Estimates, from a fitted model

Table. ML-estimated Debye characteristic temperature [kelvin].
Ti0.5W0.5B2: 807
Ni0.995Sc0.005O: 599
YSr0.22Ba0.78NiO4: 392
SrNiSe2: 242
Sr2CuTe0.16S6W0.84 (space group I4/m): 244
Ba0.95Sr0.05Ag2SnSe4: 161
TaS1.49Te0.51: 196
Tl2PS2.82Se0.18: 142